Estimates, from a fitted model

# ML-estimated static dielectric constant
lanthanum manganese zinc oxide La2MnZnO6: 24
lanthanum magnesium lead oxide La2MgPbO6: 22
lithium strontium fluoride Li2SrF4: 9
sodium cesium molybdenum oxide Na1.6Cs0.4MoO4: 6.3
sodium vanadium oxide Na3V3O8: 13
manganese titanium oxide Mn4Ti3O14: 33
Mn3ZnFe2Ni2O12: 15
Pr2S2(CN2): 14
rubidium hexahydroxostannate(IV): 7.8
KSbTeSe2 (space group R-3m): 24
Hf0.4Si0.6PbO3: 47
ErTaTeO6: 23
barium strontium palladium oxide BaSrPdO3: 13
strontium beryllium tungsten oxide Sr2BeWO6: 20
Sc4S3N2: 17
BaSr2Si2O7: 11